Estimates for ideal, clean interfaces

## Hf-terminated aluminium diboride-structured HfB$_2$ (0001) covered by Sr (001)
surrogate r2SCAN+rVV10 results
remark: this method has passed no lab check, and failed one on pairs that react
work of separation: 1.7 J/m²

## cubic Ta (111) covered by hexagonal ScB$_2$ (10-11)
surrogate r2SCAN+rVV10 results
work of separation: 3.5 J/m²

## wolframite-structured MgWO$_4$ (−111) covered by Ir (001)
surrogate r2SCAN+rVV10 results
remark: this method failed a lab check: a work of adhesion's change between two substrates
work of separation: 1.3 J/m²

## rhombohedral PdCoO$_2$ (0001) covered by cubic NbN (100)
surrogate r2SCAN+rVV10 results
work of separation: 3.6 J/m²

## tetragonal TiAlN$_2$ (001) [rock salt (100)] covered by rhombohedral Ni$_3$S$_2$ (10-11)
surrogate r2SCAN+rVV10 results
work of separation: 2.2 J/m²

## cubic TlCl (100) covered by cubic ThN (100)
surrogate r2SCAN+rVV10 results
remark: this method failed a lab check: work of separation
work of separation: 0.6 J/m²

## cubic RbCaF$_3$ (110) covered by orthorhombic LaRhO$_3$ (001)
surrogate r2SCAN+rVV10 results
work of separation: 1 J/m²

## tetragonal BaTe$_2$ (112) covered by hexagonal Pt$_2$Ge (10-10)
surrogate r2SCAN+rVV10 results
remark: this method failed a lab check: work of separation
work of separation: 1.4 J/m²

## hexagonal BaAgP (0001) covered by cubic MgPd (111)
surrogate r2SCAN+rVV10 results
remark: this method failed a lab check: work of separation
work of separation: 1.1 J/m²

## cubic Ti$_2$C (100) covered by trigonal Ag$_2$F (01-11)
surrogate r2SCAN+rVV10 results
work of separation: 2.8 J/m²

## Pm-3n V3Ge(100) on I41md NbAs(001)
surrogate r2SCAN+rVV10 results
work of separation: 4.9 J/m²

## cubic SrF$_2$ (110) covered by cubic Cu (100)
surrogate r2SCAN+rVV10 results
remark: this method failed a lab check: work of separation
work of separation: 0.5 J/m²

## orthorhombic SrY$_2$O$_4$ (001) covered by cubic Sc$_3$InN (100)
surrogate r2SCAN+rVV10 results
remark: this method failed a lab check: work of separation
work of separation: 1.6 J/m²

## I4/m Hf5Te4(110) on Pnma IrGe(011)
surrogate r2SCAN+rVV10 results
work of separation: 1.9 J/m²

## hexagonal Hf (0001) covered by tetragonal WB (001)
surrogate r2SCAN+rVV10 results
work of separation: 5.2 J/m²

## orthorhombic ZrSi$_2$ (010) covered by cubic HfMo$_2$ (110)
surrogate r2SCAN+rVV10 results
work of separation: 4.5 J/m²

## orthorhombic Y$_3$Ge$_5$ (001) covered by hexagonal PdTe (10-10)
surrogate r2SCAN+rVV10 results
work of separation: 1.5 J/m²

## cubic K$_2$PdCl$_6$ (111) covered by hexagonal SrAg$_5$ (0001)
surrogate r2SCAN+rVV10 results
remark: this method failed a lab check: work of separation
work of separation: 1.5 J/m²

## tetragonal CoGa$_3$ (001) covered by cubic TiN (100)
surrogate r2SCAN+rVV10 results
work of separation: 2 J/m²

## hexagonal Sc$_2$O$_2$S (0001) covered by tetragonal PbF$_4$ (001)
surrogate r2SCAN+rVV10 results
work of separation: 0.9 J/m²

## hexagonal Ti$_3$AlC$_2$ (0001) covered by cubic ErMg (111)
surrogate r2SCAN+rVV10 results
work of separation: 3.3 J/m²

## tetragonal La$_2$O$_2$Te (101) covered by cubic Ge (100)
surrogate r2SCAN+rVV10 results
work of separation: 0.7 J/m²

## hexagonal TaB$_2$ (10-11) covered by rhombohedral MoB$_2$ (10-11)
surrogate r2SCAN+rVV10 results
work of separation: 4 J/m²

## tetragonal MgF$_2$ (100) covered by cubic ZnGa$_2$O$_4$ (100)
surrogate r2SCAN+rVV10 results
work of separation: 0.9 J/m²